Estimated by a model fitted to DFT

alpha-quartz silicon(IV) oxide, Sr_Si-Vac_Si | estimated DFT-HSE06 | association energy (> 0 is attractive) for Sr_Si²⁺ + Vac_Si⁰ -> (Sr_Si-Vac_Si)²⁺ 4.59 eV
diamond cubic Si (Fd-3m), Ag on Si's site next to interstitial N | estimated DFT-HSE06 | association energy (> 0 is attractive) for neutral defects 1.45 eV
zincblende SiGe (#216), Vac_Ge-Niᵢ, ordered mixed crystal | ML-predicted DFT-HSE06 (remark: shallow levels aren't counted) | (0/1−) defect level above the top of the valence band 0.34 eV
monoclinic indium gallium zinc oxide (#10), B_In-Hf_Zn, ordered mixed crystal | ML-estimated DFT-HSE06 | association energy (> 0 is attractive) for neutral defects 0.39 eV
β-Ga2O3 (C2/m), Lu on Ga's site next to S on O's site | surrogate DFT-HSE06 | association energy (> 0 is attractive) for Lu_Ga⁰ + S_O²⁺ -> (Lu_Ga-S_O)²⁺ -0.09 eV
gallium mononitride, F_N-K_Ga | ML-DFT-HSE06 | association energy (> 0 is attractive) for Fermi level at the valence band maximum 1.17 eV
aluminium nitride, Ti_Al-W_Al | estimated DFT-HSE06 | association energy (> 0 is attractive) for Ti_Al¹⁻ + W_Al¹⁻ -> (Ti_Al-W_Al)²⁻ 0.5 eV
rutile tin(IV) oxide (#136), I_O-Vac_Sn | ML-estimated DFT-HSE06 | association energy (> 0 is attractive) for I_O¹⁺ + Vac_Sn⁴⁻ -> (I_O-Vac_Sn)³⁻ 3.8 eV
o-hafnium(IV) oxide (#29), Cᵢ-Hᵢ | ML-DFT-HSE06 | association energy (> 0 is attractive) for neutral defects 2.5 eV
monoclinic ZrO2 (P21/c), Ta on Zr's site next to Ti on Zr's site | ML-predicted DFT-HSE06 | association energy (> 0 is attractive) for Ta_Zr⁰ + Ti_Zr¹⁻ -> (Ta_Zr-Ti_Zr)¹⁻ 0.09 eV
monoclinic hafnium zirconate (#7), O_Zr-Oᵢ, ordered mixed crystal | ML-DFT-HSE06 | association energy (> 0 is attractive) for neutral defects 1.28 eV
beta-trisilicon tetranitride, Te_N-Ti_Si | estimated DFT-HSE06 (remark: shallow levels aren't counted) | (1+/0) defect level below the bottom of the conduction band 3.03 eV
bixbyite diindium trioxide (#206), diffusion of indium-site barium via indium vacancies, 4- charge state | estimated DFT-r2SCAN | migration barrier 2.42 eV
anatase titanium(IV) oxide (#141), diffusion of interstitial vanadium, 2+ charge state | surrogate DFT-r2SCAN | migration barrier 1.17 eV
gallium monoarsenide, Cu_Ga-Oᵢ | estimated DFT-HSE06 (remark: shallow levels aren't counted) | (0/1−) defect level below the bottom of the conduction band 1.09 eV
3C-SiC (F-43m), In on C's site next to Ti on C's site | ML-predicted DFT-HSE06 | association energy (> 0 is attractive) for In_C⁰ + Ti_C⁰ -> (In_C-Ti_C)⁰ 0.66 eV